Estimated by a model fitted to DFT

Sc$_{5}$Ge$_{3}$ (10$\bar{1}$0) on top of AgLaOS (102) | surrogate r²SCAN+rVV10 (remark: this method failed a lab check: work of separation) | work of separation 2.5 J/m²
P-62m Pt2Ge(10-11) on P63/m Nb3S4(10-10) | surrogate r²SCAN+rVV10 | work of separation 1.96 J/m²
PdGa (110) on top of strontium stannate (001) | surrogate r²SCAN+rVV10 (remark: this method failed a lab check: work of separation) | work of separation 1.68 J/m²
Fm-3m ZrN(100) on P6/mmm YB2(11-20) | surrogate r²SCAN+rVV10 | work of separation 2.03 J/m²
Ti(0001) on BN(110) (zinc blende structure) | surrogate r²SCAN+rVV10 (remark: this method failed its lab check) | work of separation 3.65 J/m²
Pd$_{3}$Sn (111) on top of cesium chloride (110) | surrogate r²SCAN+rVV10 (remark: this method failed a lab check: work of separation) | work of separation 0.52 J/m²
AlInP$_{2}$ (100) [zincblende (110)] on top of indium monosulfide (100) | surrogate r²SCAN+rVV10 | work of separation 1.05 J/m²
platinum digermanide (110) on top of trinickel diselenide (10$\bar{1}$1) | surrogate r²SCAN+rVV10 | work of separation 1.34 J/m²
gadolinium aluminate (100) on top of hafnium triselenide (10$\bar{1}$) | surrogate r²SCAN+rVV10 | work of separation 0.87 J/m²
technetium (0001) on top of titanium dioxide (101) [I4$_{1}$/amd] | surrogate r²SCAN+rVV10 (remark: this method failed a lab check: work of separation) | work of separation 1.52 J/m²
Nb$_{4}$O$_{5}$ (101) on top of VNi$_{3}$ (112) | surrogate r²SCAN+rVV10 | work of separation 2.66 J/m²
Fm-3m Mg2Sn(110) on F-43m BAs(110) | surrogate r²SCAN+rVV10 | work of separation 1.19 J/m²